Machine-learning estimates for real and hypothetical materials.

1. Al<sub>0.8</sub>Ga<sub>0.2</sub>O<sub>1.5</sub> on 3C-SiC: ML-r²SCAN with hybrid band edges (remark: a learned potential made the glass; this method failed a lab check) electron tunneling barrier 1.7 eV
2. Zr<sub>0.8</sub>Sr<sub>0.2</sub>O<sub>1.8</sub> on InAs: ML-r²SCAN with hybrid band edges (remark: a learned potential made the glass; this method failed a lab check) electron tunneling barrier 3.1 eV
3. Zr<sub>0.3</sub>Ge<sub>0.7</sub>O<sub>2</sub> on GaAs: ML-r²SCAN with hybrid band edges (remark: a learned potential made the glass; this method failed a lab check) electron tunneling barrier 1.3 eV
4. amorphous Nd0.9Nb0.1O1.6 on GaN: ML-r²SCAN with hybrid band edges (remark: a learned potential made the glass; this method failed a lab check; 4f levels left out) electron tunneling barrier 1.5 eV
5. Sc<sub>0.6</sub>Fe<sub>0.4</sub>O<sub>1.5</sub> on 4H-SiC: ML-r²SCAN with hybrid band edges (remark: a learned potential made the glass; this method failed a lab check) electron tunneling barrier 0.2 eV
6. Hf<sub>0.7</sub>Ga<sub>0.3</sub>O<sub>1.35</sub>N<sub>0.34</sub> on MoS<sub>2</sub> monolayer: ML-r²SCAN with hybrid band edges (remark: a learned potential made the glass; this method failed a lab check) electron tunneling barrier 1.8 eV
7. Ta<sub>0.6</sub>Si<sub>0.4</sub>O<sub>1.67</sub>N<sub>0.42</sub> on GaN: ML-r²SCAN with hybrid band edges (remark: a learned potential made the glass; this method failed a lab check) electron tunneling barrier 1.3 eV
8. Sm<sub>0.7</sub>Y<sub>0.3</sub>O<sub>1.5</sub> on GaN: ML-r²SCAN with hybrid band edges (remark: a learned potential made the glass; this method failed a lab check; 4f levels left out) electron tunneling barrier 1.2 eV
9. Sr<sub>0.4</sub>Be<sub>0.6</sub>O on GaN: ML-r²SCAN with hybrid band edges (remark: a learned potential made the glass; this method failed a lab check) electron tunneling barrier 1.8 eV
10. Dy<sub>2</sub>O<sub>3</sub> on 4H-SiC: ML-r²SCAN with hybrid band edges (remark: a learned potential made the glass; this method failed a lab check; 4f levels left out) electron tunneling barrier -0.3 eV
11. Tb<sub>0.8</sub>Ta<sub>0.2</sub>O<sub>1.7</sub> on GaN: ML-r²SCAN with hybrid band edges (remark: a learned potential made the glass; this method failed a lab check; 4f levels left out) electron tunneling barrier 1.6 eV
12. amorphous Mg0.7Ga0.3O1.29Ca0.14 on Ga2AsP: ML-r²SCAN with hybrid band edges (remark: a learned potential made the glass; this method failed a lab check) electron tunneling barrier 0.7 eV
13. amorphous Be0.6Ta0.4O1.6 on monolayer WS2: ML-r²SCAN with hybrid band edges (remark: a learned potential made the glass; this method failed a lab check) electron tunneling barrier 1.4 eV
14. B<sub>0.6</sub>Al<sub>0.4</sub>O<sub>0.91</sub>N<sub>0.39</sub> on WSe<sub>2</sub> monolayer: ML-r²SCAN with hybrid band edges (remark: a learned potential made the glass; this method failed a lab check) electron tunneling barrier 1.9 eV
15. Ta<sub>0.9</sub>Hf<sub>0.1</sub>O<sub>2.45</sub> on Si: ML-r²SCAN with hybrid band edges (remark: a learned potential made the glass; this method failed a lab check) electron tunneling barrier 0.7 eV
16. Y<sub>0.8</sub>Mg<sub>0.2</sub>O<sub>1.16</sub>N<sub>0.29</sub> on 4H-SiC: ML-r²SCAN with hybrid band edges (remark: a learned potential made the glass; this method failed a lab check) electron tunneling barrier -0.1 eV
17. Be<sub>0.7</sub>In<sub>0.3</sub>O<sub>1.15</sub> on GaN: ML-r²SCAN with hybrid band edges (remark: a learned potential made the glass; this method failed a lab check) electron tunneling barrier 0.2 eV
18. Tm<sub>0.8</sub>Y<sub>0.2</sub>O<sub>1.5</sub> on MoTe<sub>2</sub> monolayer: ML-r²SCAN with hybrid band edges (remark: a learned potential made the glass; this method failed a lab check; 4f levels left out) electron tunneling barrier 2.7 eV
19. ErLuO<sub>3</sub> on MoSe<sub>2</sub> monolayer: ML-r²SCAN with hybrid band edges (remark: a learned potential made the glass; this method failed a lab check; 4f levels left out) electron tunneling barrier 2.9 eV
20. Hf<sub>0.6</sub>P<sub>0.4</sub>O<sub>2.2</sub> on Ge: ML-r²SCAN with hybrid band edges (remark: a learned potential made the glass; this method failed a lab check) electron tunneling barrier 3.5 eV
21. AlLaO<sub>3</sub> on InP: ML-r²SCAN with hybrid band edges (remark: a learned potential made the glass; this method failed a lab check) electron tunneling barrier 2.8 eV
22. amorphous Sm2Si2O7 on GaN: ML-r²SCAN with hybrid band edges (remark: a learned potential made the glass; this method failed a lab check; 4f levels left out) electron tunneling barrier 2.7 eV
23. amorphous Ta0.8Ti0.2O2.4 on monolayer MoS2: ML-r²SCAN with hybrid band edges (remark: a learned potential made the glass; this method failed a lab check) electron tunneling barrier 1.0 eV
24. B<sub>0.9</sub>Al<sub>0.1</sub>O<sub>1.09</sub>As<sub>0.27</sub> on GaN: ML-r²SCAN with hybrid band edges (remark: a learned potential made the glass; this method failed a lab check) electron tunneling barrier 3.6 eV